Machine-learning estimates, not calculations

{"compound": "BeO", "space_group": "P63mc", "system": "migration of interstitial chromium, wurtzite, charge +2", "method": "ML-predicted HSE06", "energy barrier for diffusion (excluding formation) [eV]": 1.87}
{"compound": "α-GaN", "system": "nearest-neighbor pair of a potassium interstitial and lithium at a gallium site", "method": "ML-predicted HSE06", "complex binding energy for total charge +1 [eV]": 0.8}